Surrogate-model predictions

| compound | symmetry | case | method | result |
|---|---|---|---|---|
| monoclinic HfO2 | P21/c | As on Hf's site next to K on Hf's site | estimated hybrid DFT (HSE06) | association energy (positive means attraction) for (As_{Hf}-K_{Hf})⁻⁶ from As_{Hf}⁻³ + K_{Hf}⁻³ -1.28 eV |
| Si2N2O | Cmc21, #36 | hydrogen–vacancy defect pair (H_{i}–v_{Si}) | ML-estimated hybrid DFT (HSE06) | association energy (positive means attraction) for neutral pair from neutral constituents 4.95 eV |
| α-quartz SiO2 | P3221 | Na on Si's site next to S on O's site | estimated hybrid DFT (HSE06) | association energy (positive means attraction) for neutral pair from neutral constituents 4.66 eV |
| diamond cubic Si | Fd-3m | P on Si's site next to interstitial Na | ML-hybrid DFT (HSE06) | association energy (positive means attraction) for (P_{Si}-Na_{i})⁺² from P_{Si}⁺¹ + Na_{i}⁺¹ -0.54 eV |
| 4H-SiC | P63mc, #186 | lithium–antimony defect pair (Li_{i}–Sb_{Si}) | surrogate hybrid DFT (HSE06) | association energy (positive means attraction) for (Sb_{Si}-Li_{i})⁺² from Sb_{Si}⁺¹ + Li_{i}⁺¹ -0.34 eV |
| HfSiO4 | I41/amd | La on Hf's site next to Te on O's site | ML-hybrid DFT (HSE06) | association energy (positive means attraction) for (La_{Hf}-Te_{O})⁺¹ from La_{Hf}⁻¹ + Te_{O}⁺² 1.25 eV |
| monoclinic ZrO2 | P21/c, #14 | titanium–titanium defect pair (Ti_{Zr}–Ti_{Zr}) | ML-hybrid DFT (HSE06) | association energy (positive means attraction) for (Ti_{Zr}-Ti_{Zr})⁻¹ from Ti_{Zr}⁻¹ + Ti_{Zr}⁰ 0.14 eV |
| BN | F-43m, #216 | zirconium–carbon defect pair (Zr_{B}–C_{B}) | estimated hybrid DFT (HSE06) | association energy (positive means attraction) for (C_{B}-Zr_{B})⁺¹ from C_{B}⁺¹ + Zr_{B}⁰ 0.66 eV |
| bixbyite In2O3 | - | manganese–yttrium defect pair (Mn_{i}–Y_{In}) | ML-estimated hybrid DFT (HSE06) | association energy (positive means attraction) for neutral pair from neutral constituents 0.08 eV |
| zinc-blende AlAs | F-43m | I on As's site next to Te on As's site | ML-estimated hybrid DFT (HSE06) | association energy (positive means attraction) for neutral pair from neutral constituents 0.06 eV |
| α-quartz GeO2 | - | tantalum–barium defect pair (Ta_{Ge}–Ba_{Ge}) | ML-predicted hybrid DFT (HSE06) | association energy (positive means attraction) for neutral pair from neutral constituents 4.09 eV |
| rhombohedral perovskite LaAlO3 | - | silicon–arsenic defect pair (Si_{O}–As_{La}) | surrogate hybrid DFT (HSE06) | association energy (positive means attraction) for EF at midgap 2.8 eV |